Estimates, from a fitted model

For each compound: ML-estimated polycrystalline bulk modulus [GPa]; ML-estimated melting temperature [kelvin]; ML-estimated heat of formation [eV per atom]; ML-estimated mean atomic volume [Å³/atom]; ML-estimated highest phonon frequency [cm⁻¹]
Bi₂SO₆: 80 1181 -1.5 13.52 1151
Al₂Si₀.₉₃₅O₄.₄₀₈F₁.₄H₀.₆ (No. 62): 147 1514 -3.3 9.38 1614
BaFeO₂: 89 1763 -2.3 16.12 590
kieserite-type ZnH₂SeO₅: 49.5 743 -1.1 10.61 2459
CeP₆: 48.3 1218 -0.58 20.3 510
Ti₀.₇₁Sc₀.₂₉: 85 1619 -0.04 19.44 252
Al₀.₇₅Ga₀.₂₅: 74 681 -0.04 17.02 314
Cs₂Cu₃S₄ (No. 69): 28.5 965 -0.69 24.8 391
LiTiGe₂O₆: 99 1402 -2.4 11.44 898
Bi₃O₇: 93 1228 -0.9 13.66 696
CeCoCd5: 73 1050 -0.19 21.4 194
PH₂NO₅: 18.5 441 -1.2 10.85 3526
MnAsRh₀.₉₈Ni₀.₀₂: 121 1348 -0.47 14.90 275
Ca2MoO5 (Pna21): 78 1613 -2.8 13.74 883
Te₂Hg₆O₇: 47.9 908 -0.64 19.59 623
Sb₂TeBr: 32.8 714 -0.27 32.7 175
Bi3SeI: 34.2 758 -0.23 33.6 159
Dy₂Pt(BrO₄)₂(PO₃)₂ (No. 2): 56 1127 -1.9 14.35 1084
Co₁.₄Ni₁.₆V₂O₈: 122 1481 -1.9 10.98 885
Y₂Ni₂Sn (No. 127): 87 1421 -0.59 19.84 220
SrBr6: 11.4 451 -1.1 34.6 244
Zr₂SiC: 164 2475 -0.9 15.71 579
MoN₂ (No. 166): 283 1860 -0.22 10.07 945
Co₅FeK₂N₆O: 78 1196 -0.27 13.89 840
LiInAs4O8 (F-43m): 39.4 868 -1.6 14.67 842
Na₂Ce(PO₄)₂: 63 1208 -2.9 13.09 1101
Ta₃Si: 210 2625 -0.35 16.65 313
CoCuReRu: 257 1615 0.07 12.79 253
TeMnO4: 123 1370 -1.5 12.21 785
Rb₄Te₆Pb₄O₂₁: 74 1182 -1.4 16.13 718
Sr1.01Sn0.404Ti0.606Cr0.01Si0.98O5: 112 1691 -3.1 12.93 1021
Na(FeAs₃)₄ (No. 204): 115 1219 -0.25 16.91 331